Task: estimate the ML-r²SCAN+rVV10 result for Ag2CaSiSe4 [I-42m] (temperature: 300).
Answer: mean lattice thermal conductivity with one isotope of each element at 300 K by the Boltzmann equation in r2SCAN 0.42 W/(m K)

Q: What does ML-hybrid DFT (HSE06) give for a (1 1 -1) slab of Ca2La4TiO10 (calcium lanthanum titanium oxide) [C2/m] (from the bulk band edges)?
A: The ionization potential is 5.47 eV.

Q: What does ML-r²SCAN+rVV10 with HSE06 band edges give for orthorhombic ZrGe2(010) on top of monoclinic ZnWO4(010) (remark: this method failed a lab check)?
A: The electron barrier is 0.23 eV.

Task: estimate the ML-r²SCAN+rVV10 with HSE06 band edges result for W(110)/MgWO4(010).
Answer: electron barrier 0.48 eV

Q: What does ML-r²SCAN+rVV10 give for C18H13FO2 [P2_1]?
A: The hole mass is 9.2 m_e.

Q: What does ML-DFT (r2SCAN) give for HgCuBr2 [P4/nmm]?
A: The formation energy is -0.34 eV per atom.

Task: estimate the ML-DFT (r2SCAN) result for Sc8Ti3SN7 [F-43m].
Answer: predicted band gap 0.00 eV

Q: What does ML-HSE06 + spin-orbit coupling give for the In0.1875Al0.5625Ga0.25As/InAlP (In content 75%) heterojunction on AlAs(001) (remark: this method failed a lab check)?
A: The hole barrier from the first layer into the second is 0.29 eV.